ML-r2SCAN+rVV10 predicts that the La-Cu compound La3Cu in Cmmm, no. 65 has an ε″ (interband, 1.5 eV) of 31.7.
ML-DFT-r2SCAN gives Ni3Al in Cmmm an ε″ (interband, 1.5 eV) of 32.5.
ML-DFT-r2SCAN gives the rhodium osmium phosphide RhOs3P2 in Pmc21, no. 26 an ε″ (interband, 1.5 eV) of 30.1.
ML-r2SCAN+rVV10 gives the cobalt hafnium selenide CoHf2Se6 in C2/m, no. 12 an ε″ (interband, 1.5 eV) of 7.5.
ML-DFT-r2SCAN predicts that La2Mg12In9Ga2Ni5 in F-43m has an ε″ (interband, 1.5 eV) of 32.1.
ML-DFT-r2SCAN gives the Nb-Rh-Pt compound Nb3Rh2Pt3 in Pmmm, no. 47 an ε″ (interband, 1.5 eV) of 43.0.
ML-DFT-r2SCAN gives the promethium aluminum silicide Pm2AlSi in Amm2, no. 38 an ε″ (interband, 1.5 eV) of 15.8.
ML-DFT-r2SCAN gives the Na-Sc-Zn-Au compound Na2Sc2Zn8Au3 in P3m1, no. 156 an ε″ (interband, 1.5 eV) of 22.9.